Estimates, from a fitted model

For each compound: ML-estimated linear expansion coefficient [10⁻⁶/K]; ML-estimated melting point T_m [K]
tetragonal CoS4Ba2 (I4/mmm, tetragonal) is 14.4, 1400
Rb2Se0.06S0.94 is 30.0, 1000
monoclinic Co5Br2 (C2/c, monoclinic) is 18.7, 1100
Pd0.87Ta0.13 is 10.8, 1700
Er0.44Y0.56FeO3 is 9.8, 1900
Hf4Ti3SiO16 is 5.6, 2000
RhRb2I3Cl2 is 37.8, 710
In0.8Pb0.2 is 28.2, 400
Cd3Ho2Si2 is 14.1, 1400
Ag2V2MgO7 is 10.3, 1100
Sc3Se5 is 12.2, 1800
Cu0.08Pt0.92 is 9.2, 1800
Ru0.9Co0.1O2 is 6.4, 1600
Na0.6K0.4I is 42.1, 830
cubic TiBr13 (Fm-3c, cubic) is 35.3, 330
RbBO8N4 is 30.4, 490
Ir0.86Re0.14 is 6.0, 2700
P7Re3 is 6.0, 1900
Sn6V6Ce is 10.8, 1600
BiCoSO6 is 9.8, 1100
cubic Ru0.21Pt0.79 (Fm-3m, cubic) is 8.4, 1800
Rb3SiC30 is 11.1, 2000
DyCsO2 is 12.4, 2000
TiC0.42N0.58 is 8.7, 3100